This document contains no calculations or measurements, only machine-learned estimates of what each named method would give. Some random noise has been added.

For TaPd3 (relaxed from COD 1523443) on Ge(111) with a single Ti interstitial at the interface (remark: an idealized interface), the segregation energy (final minus initial energy as the dopant leaves the semiconductor interior for the best interface site) expected from ML-estimated r2SCAN is -2.6 eV.
The segregation energy per dopant atom obtained with ML-estimated r2SCAN for the Zn_i defect at the interface between Pt3Sn and Ge(001) (remark: an idealized interface) is -3.03 eV.
Modelling the Be_Ge substitutional defect in the interfacial region of Mo/Ge(001) (remark: an idealized interface) with ML-estimated r2SCAN, one finds that the solute segregation energy (energy with the dopant at its preferred interface site less that with it in the semiconductor) is -0.5 eV.
The short answer is that the ML-estimated r2SCAN segregation energy (best interface site versus semiconductor bulk, negative values favour pile-up) for substitutional As on the Ge site where NbNi3 (relaxed from COD 1522733) meets Ge(111) (remark: an idealized interface) is about -1.32 eV.
Modelling the Sb/SiGe(110) interface with a single C interstitial (remark: an idealized interface) with ML-estimated r2SCAN, one finds that the segregation energy (negative when the best interface site is more stable than a site inside the semiconductor) is -1.3 eV.
The table lists the ML-estimated r2SCAN segregation energy for the LaGe (relaxed from COD 7222537)/Si(111) heterointerface hosting the Cr interstitial (remark: an idealized interface) as -1.4 eV.
The ML-estimated r2SCAN interface segregation energy for one Zn atom in place of a host Si atom at the interface that Si(001) forms with amorphous Al0.6Ti0.4O1.7 (remark: an idealized interface; a learned potential made the glass) is about 0.06 eV.
